Surrogate-model predictions

compound, method, remark, result
P63/mmc Nb4AlC3(0001) on R-3 CaSnO3(01-12), ML-estimated r2SCAN+rVV10, this method failed a lab check: work of separation, separation work 2.55 J m-2
P4/mcc NbTe4(100) on F-43m BAs(100), ML-estimated r2SCAN+rVV10, this method failed a lab check: work of separation, separation work 0.81 J m-2
I4/mmm In(110) on Pnma GeS(100), ML-estimated r2SCAN+rVV10, this method failed a lab check: work of separation, separation work 0.46 J m-2
P42/mnm MoO2(101) on Pnma IrGe(011), ML-estimated r2SCAN+rVV10, -, separation work 1.6 J m-2
rhombohedral AlF3(01-12) deposited on tetragonal Sr4As2O(001), ML-estimated r2SCAN+rVV10, -, separation work 0.64 J m-2
orthorhombic Cu3Sn(001) deposited on tetragonal TaP(001), ML-estimated r2SCAN+rVV10, -, separation work 3.4 J m-2
orthorhombic SrSn(010) deposited on hexagonal NbGe2(10-10), ML-estimated r2SCAN+rVV10, -, separation work 1.64 J m-2
P6/mmm LaGa2(0001) on C2/m NbTe2(20-1), ML-estimated r2SCAN+rVV10, -, separation work 1.91 J m-2
Co(0001) in contact with MgTiO3(10−14), ML-estimated r2SCAN+rVV10, this method failed a lab check: a work of adhesion's change between two substrates, ideal work of separation (W_sep) 1.21 J m-2
orthorhombic CrB4(101) deposited on tetragonal AlGaAs2(001) [zincblende (100)], ML-estimated r2SCAN+rVV10, this method failed a lab check: work of separation, separation work 1.67 J m-2
cubic VFeSb(100) deposited on tetragonal ZnGeAs2(100), ML-estimated r2SCAN+rVV10, -, separation work 2.53 J m-2
orthorhombic Cr3C(010) deposited on hexagonal Pt2Si3(0001), ML-estimated r2SCAN+rVV10, -, separation work 4.82 J m-2